An isolated Sn impurity in Sb (elemental antimony) [R-3m, no. 166] was studied in ML-r2SCAN+rVV10, where its E_sol relative to the pure solute element equals 0.1 eV.
NiFeTaHf metallic glass (atomic ratio Ni:Fe:Ta:Hf = 48:28:16:8) was studied in ML-r2SCAN (remark: a learned potential made the glass; the modulus is about 15% above a fully relaxed glass's), where its Young modulus equals 136 GPa.
Pb4GaRuO8 [P1, no. 1] was studied in ML-r2SCAN and HSE06, where its high-frequency dielectric constant equals 6.3.
a-Al15Sn13.1La9.3O62.6 was studied in ML-r2SCAN+rVV10 (remark: a learned potential made the glass), where its formation energy equals -2.8 eV/atom.